Properties predicted by machine learning for possibly hypothetical materials (not simulated directly)

When the Au$_{14}$La$_{4}$Mg$_{17}$Pd$_{3}$Pt$_{2}$ (112) surface (P4/mmm) is calculated with ML-r2SCAN, the work function φ is 3.6 eV.
We ran ML-r2SCAN+rVV10 on the FMoO$_{5}$V (01$\bar{1}$) surface (P1) (from the bulk band edges) and found that its E$_{vac}$ − E$_{VBM}$ is 8.9 eV.
When a tetragonal SnO(001)/hexagonal Mg(0001) junction is calculated with ML-r2SCAN+rVV10 (remark: this method failed a lab check), the W$_{sep}$ is 0.5 J/m2.
When AlCsH$_{4}$O$_{14}$P$_{4}$ (P$\bar{1}$) is calculated with ML-r2SCAN and r2SCAN+rVV10, the ε(0) is 5.4.
We ran ML-r2SCAN on AgInCr2O8·2H2O (P-1) and found that its ε(0) is 9.
When the I$_{2}$Na$_{4}$O (301) surface (I4/mmm) is calculated with ML-r2SCAN, the surface energy per unit area is 0.3 J/m2.
When a-Ga$_{18.3}$Si$_{12.9}$Zn$_{7.8}$O$_{61}$ is calculated with ML-r2SCAN+rVV10 (remark: a learned potential made the glass), the elastic modulus is 84 GPa.
When CaO(110) (rock salt structure) with a Cd(0001) overlayer is calculated with ML-r2SCAN+rVV10 (remark: this method failed a lab check), the W$_{sep}$ is 1.2 J/m2.
We ran ML-r2SCAN+rVV10 with HSE06 band edges on tetragonal SnO$_{2}$(100) contacted by cubic Au(111), lattice match 2 (remark: this method failed a lab check) and found that its barrier height Φ$_{Bn}$ is -0.2 eV.
When an Al-for-Zn substitution in GaInO$_{6}$Zn$_{3}$ (R3m) (in the growth that favours it most) is calculated with ML-r2SCAN with HSE06 band edges (remark: further charges may be stable), the defect formation enthalpy with the Fermi energy at midgap is -1.1 eV.
When Mn2Bi2AsP3O16 (Imm2) is calculated with ML-PBEsol, the compression modulus is 96 GPa.
We ran ML-r2SCAN+rVV10 on a-SiSbSe (atomic ratio Si:Sb:Se = 55:27:18) (remark: a learned potential made the glass) and found that its mass density ρ$_{m}$ is 4.1 g/cm3.